{"compound": "SnTiO4", "space_group": "P21/c", "system": "neutral O vacancy, O-rich", "method": "ML-r2SCANh", "defect formation enthalpy ΔHf [eV]": 4.17}
{"compound": "VAlRa₂O₆", "space_group": "Cm, #8", "system": "neutral vanadium vacancy, V-rich", "method": "ML-DFT (r2SCAN)", "defect formation enthalpy ΔHf [eV]": 12.39}
{"compound": "KNi16Be12HgSe4", "space_group": "P4/mmm", "system": "neutral Se vacancy, Se-rich", "method": "ML-r2SCAN+rVV10", "defect formation enthalpy ΔHf [eV]": 1.98}
{"compound": "SnYPrK₂Se₅", "space_group": "P2₁, #4", "system": "neutral Se vacancy, Se-rich", "method": "ML-r2SCAN+rVV10", "defect formation enthalpy ΔHf [eV]": 3.72}
{"compound": "Nb₃NiW₂", "space_group": "P2₁/m, #11", "system": "neutral Ni vacancy, Ni-rich", "method": "ML-DFT (r2SCAN)", "defect formation enthalpy ΔHf [eV]": 2.49}
{"compound": "La6As5Te", "space_group": "C2/m", "system": "neutral La vacancy, La-rich", "method": "ML-DFT (r2SCAN)", "defect formation enthalpy ΔHf [eV]": 5.30}
{"compound": "In₄AuCs", "space_group": "P4/nmm, #129", "system": "neutral In vacancy, In-rich", "method": "ML-DFT (r2SCAN)", "defect formation enthalpy ΔHf [eV]": 0.65}
{"compound": "AlTi₄C₃", "space_group": "P6₃/mmc, #194", "system": "neutral C vacancy, C-rich", "method": "ML-DFT (r2SCAN)", "defect formation enthalpy ΔHf [eV]": 2.11}
{"compound": "Pt₃Sc₂CaO₁₀", "space_group": "P2₁/m, #11", "system": "neutral Ca vacancy, Ca-rich", "method": "ML-DFT (r2SCAN)", "defect formation enthalpy ΔHf [eV]": 8.25}
{"compound": "TaAs₃", "space_group": "C2/m, #12", "system": "neutral As vacancy, As-rich", "method": "ML-r2SCAN+rVV10", "defect formation enthalpy ΔHf [eV]": 2.11}
{"compound": "Zn₄Th₃Ge₄", "space_group": "P2/m, #10", "system": "neutral Zn vacancy, Zn-rich", "method": "ML-r2SCAN+rVV10", "defect formation enthalpy ΔHf [eV]": 0.52}
{"compound": "RhCuTeO₆", "space_group": "P-31c, #163", "system": "neutral O vacancy, O-rich", "method": "ML-DFT (r2SCAN)", "defect formation enthalpy ΔHf [eV]": 1.98}
{"compound": "In₅Co₂Y₄", "space_group": "P2/m, #10", "system": "neutral In vacancy, In-rich", "method": "ML-DFT (r2SCAN)", "defect formation enthalpy ΔHf [eV]": 1.45}
{"compound": "ZrCaO₃", "space_group": "Pm-3m, #221", "system": "neutral O vacancy, O-rich", "method": "ML-DFT (r2SCAN)", "defect formation enthalpy ΔHf [eV]": 6.28}
{"compound": "SnCdAs₂", "space_group": "I-42d, #122", "system": "neutral As vacancy, As-rich", "method": "ML-r2SCAN+rVV10", "defect formation enthalpy ΔHf [eV]": 1.78}
{"compound": "Y₃Cu₁₅Si₉Ni₂Rh₃", "space_group": "Cmcm, #63", "system": "neutral Si vacancy, Si-rich", "method": "ML-DFT (r2SCAN)", "defect formation enthalpy ΔHf [eV]": 1.88}